Estimates from a network trained on simulations for possibly hypothetical materials (not simulated directly)

With an ML model of a dielectric-dependent hybrid+SOC, we obtain for AgNb0.75Sb0.25O3/SrZr0.25Sn0.75O3 on PbZr0.25Hf0.75O3(001) (remark: this method failed a lab check) a hole barrier from the first layer into the second of 1.10 eV.
Calculations on CoPbCl4 in C222_1, orthorhombic with ML-r2SCAN+U+rVV10 yield a hole mass of 2.87 m_e.
With ML-r²SCAN, we obtain for W5Sc3 in P4/mmm, tetragonal a plasma frequency of 3.92 eV.
Calculations on Cs2Fe2VO9P in C2/m, monoclinic with ML-r2SCAN+U and HSE06 yield a static dielectric constant of 9.6.
With ML-r2SCAN with HSE06 band edges, we obtain for ZrOs2 on O-terminated diamond(001) (remark: this method failed a lab check) an electron barrier of 3.44 eV.
Calculations on a-SiO2/(Ga,In)Ox/a-HfO2 (Ga:In = 50:50 in the interlayer) with ML-r²SCAN (remark: a learned potential made the glass; this method failed a lab check; the HfO2 is largely crystalline) yield a threshold shift of -0.037 V.
Calculations on Zr incorporated on the Tb sublattice in ZnTbCsSe3 in Cmcm, orthorhombic with ML-r2SCAN+rVV10 with HSE06 band edges (remark: further charges may be stable; 4f levels left out) yield a transition level above valence band (+1/0) of 2.04 eV.
With ML-r²SCAN, we obtain for Zn9Pd2Mg in I4_1/amd, tetragonal a plasma frequency of 4.58 eV.